# ML estimates for known or invented materials

SrY2Si3O10 [#2], Cl at the O position (Cl(O)), growth conditions most conducive to defect formation by ML-r²SCAN with HSE06 band edges (remark: further charges may be stable) → formation energy with Fermi level in mid gap 1.41 eV
Mg3SbN [P42/nnm], (210) surface, from the bulk band edges by ML-r²SCAN+rVV10 → ionization potential 4.34 eV